Surrogate-model predictions for known or invented materials

[ML-r2SCAN meta-GGA] Ba2CrSi5Ni4W2 [I41md]: reflectance (633 nm) = 52.0 %
[ML-r²SCAN with HSE06 band edges] CaO2 [C2/c], chlorine substitutional on oxygen (remark: further charges may be stable): transition level below conduction band (0/-1) = 3.20 eV
[ML-r²SCAN+U] Ba5Dy4Co5C6O28 [Pc] (remark: 4f moments left out): magnon bandwidth = 8.9 meV
[ML-r²SCAN+rVV10] tetragonal MgF2(100) on a trigonal CaMg2As2(10-11) substrate: interface dipole = 0.50 eV